Rough figures, taken from calculations and perturbed at random

## monoclinic HfO2, complex of In on the Hf site and La at a Hf site
approximate HSE06 results
equilibrium binding energy at mid-gap: -0.04 eV

## α-quartz SiO2, nearest-neighbour configuration of N substituting for O and S at a site normally held by O
approximate HSE06 results
pair binding energy for a Fermi level at mid-gap: 0.31 eV

## β-Ga2O3, Ge_Ga-H_i pair
approximate HSE06 results
binding energy with pair and constituents neutral: 0.61 eV

## silicon, one H atom in an interstitial position directly beside a vacancy left by a missing Si atom
approximate HSE06 results
pair binding energy for a Fermi level at the valence band's top: 1.52 eV

## 2H-AlN, lithium on the aluminum site next to lithium in place of one aluminum atom
approximate HSE06 results
remark: Li_Al–Li_Al can rearrange into a lower defect
complex binding energy, Li_Al(-1) + Li_Al(0) → Li_Al–Li_Al(-1): 0.15 eV

## HfZrO4 (Pc), C_O-Si_Hf complex, an ordered alloy
approximate HSE06 results
pair binding energy (C_O(+2) + Si_Hf(0) → C_O–Si_Hf(+2)): 2.74 eV

## θ-Al2O3, nearest-neighbour pair of one Mg atom in place of a host Al atom and the Si_Al substitutional defect
approximate HSE06 results
stabilization energy of the pair in Mg_Al(-1) + Si_Al(-1) → Mg_Al–Si_Al(-2): 0.21 eV